Estimates, from a fitted model

Columns: ML-estimated band-gap energy [eV]; ML-estimated formation energy [eV/atom]; ML-estimated shear modulus [GPa]
Ti(CrO<sub>4</sub>)<sub>2</sub> | 1.8 -2.0 28.2
K<sub>3</sub>TbSb<sub>2</sub>S<sub>11</sub> | 2.2 -0.9 11.4
P<sub>0.1</sub>As<sub>1.9</sub>Se<sub>3</sub> | 1.9 -0.15 12.8
In2FeB3.41Se0.59 | 0.9 -0.12 80
CuC<sub>0.952</sub>S<sub>0.96</sub>N<sub>0.952</sub>Br<sub>0.04</sub> | 3.8 0.15 15.0
BrCu<sub>3</sub>O<sub>9</sub>P<sub>2</sub>Sc | 2.7 -2.1 39.7
orthorhombic K<sub>2</sub>NbRbS<sub>4</sub> (potassium niobium rubidium sulfide) [Fddd] | 3.1 -1.4 7.7
V3FeS6 | 0.51 -1.0 46.5
Ge<sub>0.6</sub>Sn<sub>0.4</sub>O<sub>2</sub> | 4.1 -2.0 108
CsCdCO<sub>3</sub>F | 5.0 -1.9 22.5
Sr<sub>2</sub>Sb<sub>2</sub>Te<sub>1.5</sub>S<sub>1.5</sub>O<sub>2</sub> | 1.4 -1.6 20.4
Pb<sub>2</sub>Au<sub>2</sub>Te<sub>2</sub>O<sub>11</sub> | 2.4 -0.9 36.0
BaScAgS3 | 2.2 -1.8 32.6
BiSe<sub>0.1</sub>S<sub>0.9</sub>I | 1.5 -0.40 12.3
Ga<sub>1.96</sub>Pt<sub>0.04</sub>O<sub>3</sub> (gallium platinum oxide) | 4.7 -2.2 81
trigonal Al<sub>6</sub>Te<sub>10</sub>Pb [P3<sub>1</sub>21] | 1.7 -0.62 13.9